Surrogate-model predictions

We ran ML-HSE on CaTiF7 (P2/c) and found that its predicted bandgap is 3.53 eV. We ran ML-HSE on ZrZnAl (P-6m2) and found that its predicted bandgap is 0.00 eV. We ran ML-HSE on Zn2Cd9O13 (#12) and found that its predicted bandgap is 0.05 eV. We ran ML-HSE on CaNiNb2C4 (#63) and found that its predicted bandgap is 0.00 eV. When Ra2SeF2 (#139) is calculated with ML-GW (G₀W₀@HSE06), the predicted bandgap is 4.72 eV. We ran ML-HSE on C12H15ClFN (P21) and found that its predicted bandgap is 5.01 eV. When germanous oxide (GeO) (#186) is calculated with ML-HSE06+D3, the predicted bandgap is 2.39 eV. We ran ML-DD-r2SCANH with spin-orbit coupling on GeAsS3 (#62) and found that its predicted bandgap is 1.42 eV. We ran ML-HSE on Nb2O3F3 (#3) and found that its predicted bandgap is 0.50 eV. When C10H10V (#20) is calculated with ML-HSE, the predicted bandgap is 3.61 eV. We ran ML-HSEsol on LiHfNTe (#129) and found that its predicted bandgap is 0.73 eV. When Sr2LaSe3 (#12) is calculated with ML-HSE, the predicted bandgap is 0.00 eV. When Ga2SiS5 (#4) is calculated with ML-HSE, the predicted bandgap is 3.22 eV. When SrSc4S2O14 (P-1) is calculated with ML-evGW0, the predicted bandgap is 7.70 eV. We ran ML-DD-RSH-CAM with spin-orbit coupling on Sr4Al8NiW2O22 (#1) and found that its predicted bandgap is 3.94 eV. When Hf4MnO10 (P-1) is calculated with ML-HSE, the predicted bandgap is 3.28 eV. We ran ML-HSE06+D3 on As2O3F4 (#54) and found that its predicted bandgap is 4.85 eV. When PbSeS (#71) is calculated with ML-HSE06 with spin-orbit coupling, the predicted bandgap is 0.05 eV. When Sr3TeO6 (Pmm2) is calculated with ML-HSE, the predicted bandgap is 4.91 eV. We ran ML-HSE on Bi3InSn2Se8 (#12) and found that its predicted bandgap is 0.56 eV. We ran ML-HSE on In2Mo2O7 (#14) and found that its predicted bandgap is 1.87 eV. When SbH18C6S3I2Br12 (P-1) is calculated with ML-HSE, the predicted bandgap is 1.11 eV. We ran ML-HSE on NiZr(PO4)2 (P-3m1) and found that its predicted bandgap is 4.79 eV. We ran ML-DD-r2SCANH with spin-orbit coupling on Zn2HfO4 (#55) and found that its predicted bandgap is 5.13 eV.